Machine-learning estimates for real and hypothetical materials (not first-principles results).

Calculations on cubic NaBr(110) deposited on tetragonal Ga₂AsP(100) [zincblende (110)] with ML-r2SCAN+rVV10 with HSE06 band edges yield a valence offset (film less substrate) of -2.80 eV.

With ML-r2SCAN+rVV10 with HSE06 band edges, we obtain for γ-Bi₂MoO₆(100) deposited on monoclinic InTaO₄(111̄) a valence offset (film less substrate) of 0.55 eV.

Calculations on monoclinic BiScO₃(010) deposited on hexagonal WSe₂(0001) with ML-r2SCAN+rVV10 with HSE06 band edges yield a valence offset (film less substrate) of -1.80 eV.

With ML-r2SCAN+rVV10 with HSE06 band edges, we obtain for P63mc MgTe(10-10) on P213 ZrOS(100) a valence offset (film less substrate) of 1.32 eV.